This document contains no calculations or measurements, only machine-learned estimates of what each named method would give. Some random noise has been added.

According to ML-predicted r2SCAN, the segregation energy (dopant energy at the best interface site minus that inside the semiconductor) for the Nb interstitial located at the Si(111)/ScNi2Ga boundary (remark: an idealized interface) equals -1.9 eV.
In the case of the LaGe/Ge(110) interface with substitutional Mg on the Ge site (remark: an idealized interface), the segregation energy (dopant energy at the best interface site minus that inside the semiconductor) from ML-predicted r2SCAN is -1.6 eV.
For a system consisting of the C interstitial at an interface site in the Sc3Si5/Ge(001) stack (remark: an idealized interface), the ML-predicted r2SCAN segregation energy (final minus initial energy as the dopant leaves the semiconductor interior for the best interface site) is -2.4 eV.
Here the bulk-to-interface transfer energy (dopant energy at the best interface site minus that in the semiconductor) for the V (bcc)/Si(110) interface with an interstitial Ag atom (remark: an idealized interface) is given by ML-predicted r2SCAN as -2.13 eV.
We report the ML-predicted r2SCAN interfacial dopant segregation energy for substitutional B on the Si site where Mo meets Si(111) (remark: an idealized interface) as -0.6 eV.
Next is Pt at an interstitial site in the interfacial region of ZrVSi/Si(110) (remark: an idealized interface), where ML-predicted r2SCAN puts the segregation energy (final minus initial energy as the dopant leaves the semiconductor interior for the best interface site) at -2.5 eV.
In ML-predicted r2SCAN, the minimum segregation energy (interface minus semiconductor interior, at the most favourable site) associated with substitutional Be at the buried interface of MgY (relaxed from COD 1539461)-covered SiGe(001) (remark: an idealized interface) is about -1.0 eV.
For an extra Li atom between lattice sites at the interface of Si(001) with an overlayer of LaZn4 (relaxed from COD 2018489) (remark: an idealized interface), the ML-predicted r2SCAN best-site segregation energy (interface minus semiconductor interior) is 0.03 eV.
The ML-predicted r2SCAN value of the best-site segregation energy (interface minus semiconductor interior) for the Cu_i defect at the boundary between Si(001) and a film of Ag3Sn (remark: an idealized interface) is about -1.1 eV.
[ML-predicted r2SCAN] The minimum segregation energy (interface minus semiconductor interior, at the most favourable site) for a single C interstitial at the interface between Ir2Si (Co2Si type) and Si(110) (remark: an idealized interface) is -3.3 eV.
Question: For the Be_Ge substitutional defect at the plane of contact between Ir2Si and Ge(111) (remark: an idealized interface), what is the segregation energy in ML-predicted r2SCAN? Answer: about -1.1 eV.
In ML-predicted r2SCAN, the segregation energy per dopant atom associated with the Ge-on-Si substitution at the interface of Pt2Si (ThH2 type) on Si(110) (remark: an idealized interface) is 0.0 eV.
For the Na_i defect at the interface of SiGe(001) with an overlayer of Pd (remark: an idealized interface), the interface segregation energy (referenced to the dopant inside the semiconductor, negative if the best interface site attracts it) at the ML-predicted r2SCAN level of theory is -2.39 eV.
Question: For the Sb_Si substitutional defect at the interface of Hf3Ge2 on Si(001) (remark: an idealized interface), what is the interfacial segregation energy in ML-predicted r2SCAN? Answer: -0.1 eV.
Here the minimum segregation energy (interface minus semiconductor interior, at the most favourable site) for a single Zr interstitial where Ba meets SiGe(110) (remark: an idealized interface) is given by ML-predicted r2SCAN as -2.3 eV.
Based on ML-predicted r2SCAN, the dopant segregation energy (best interface site relative to the semiconductor interior, negative if the interface is preferred) for Te on a host lattice site in the interfacial region of Au2Ga (relaxed from COD 1510410)/Si(001) (remark: an idealized interface) is estimated at -1.8 eV.
If ML-predicted r2SCAN is used for Zn at an interstitial site at the Ge(111) face beneath a layer of Pt3Si (remark: an idealized interface), the resulting segregation energy (dopant energy at the best interface site minus that inside the semiconductor) is -2.2 eV.
In the case of As occupying one Ge site at the boundary between Ge(111) and a film of NiGe (MnP type) (remark: an idealized interface), the dopant segregation energy (best interface site relative to the semiconductor interior, negative if the interface is preferred) from ML-predicted r2SCAN is -0.91 eV.
